Predictions of a model fitted to DFT for materials that may not exist.

We ran ML-r2SCAN with HSE06 band edges on N-terminated diamond (110) with a NbCrN overlayer (remark: this method failed a lab check) and found that its electron injection barrier is 2.61 eV.

When crystalline Nb3TiN4 on amorphous HfO2 is calculated with ML-r²SCAN (remark: a learned potential made the glass), the unrelaxed work of separation is 1.95 J m⁻².

We ran ML-r2SCAN+rVV10 with HSE06 band edges on the MoSe2 (0001) [P63/mmc]/Er2O2Se (0001) [P-3m1] interface (remark: 4f levels left out) and found that its valence-band offset (MoSe2 minus Er2O2Se) is -0.52 eV.

When amorphous Fe78Y22 oxide is calculated with ML-r2SCAN+rVV10 (remark: a learned potential made the glass), the density is 5.25 g/cm³.

When La0.5Bi0.5LuO3/LaSc0.75Lu0.25O3 on BaSn0.75Ge0.25O3(001) is calculated with an ML model of a dielectric-dependent hybrid + spin-orbit coupling (remark: this method failed a lab check), the valence-band offset (La0.5Bi0.5LuO3 minus LaSc0.75Lu0.25O3) is 0.75 eV.

When PtN4H6B4 (C2/m, no. 12) is calculated with ML-r2SCAN+rVV10, the electron band mass is 0.80 m_0.

We ran ML-r2SCAN+U on Mn3Cs4F10 (I4/mmm, no. 139) and found that its compression modulus is 48.9 GPa.

We ran ML-r2SCAN+U+rVV10 on CrLiFr2I6 (C2/m, no. 12) and found that its electron band mass is 3.1 m_0.

We ran ML-r2SCAN with hybrid band edges on a-Sr0.8Ba0.2O on Si (remark: a learned potential made the glass; this method failed a lab check) and found that its conduction-band offset (Sr0.8Ba0.2O1 minus Si) is 0.71 eV.

When a (101) slab of PrAsAuF (P4/nmm, no. 129) is calculated with ML-r²SCAN, the surface energy γ is 0.74 J m⁻².

We ran ML-r²SCAN on a (111) slab of Ru4Ti4Sc (P2/m, no. 10) and found that its surface energy γ is 2.46 J m⁻².

When InAs (100) with an YCu2 overlayer is calculated with ML-r²SCAN, the specific interfacial energy is -0.87 J m⁻².

We ran ML-r²SCAN on a (010) slab of AlPON2 (Cc, no. 9) and found that its ionization energy is 6.22 eV.

We ran ML-r²SCAN on Cr6Ga2Ge2Bi12O (Cmc21, no. 36) and found that its electron-phonon resistivity at 300 K is 120 μΩ-cm.

We ran ML-r²SCAN on zirconium silicon sulfide (ZrSiS) (P4/nmm, no. 129) and found that its electron-phonon resistivity at 300 K is 20.7 μΩ-cm.

When amorphous aluminum silicon magnesium oxide (Al0.45Si0.35Mg0.2O1.575) is calculated with ML-r2SCAN+rVV10 (remark: a learned potential made the glass), the density is 2.80 g/cm³.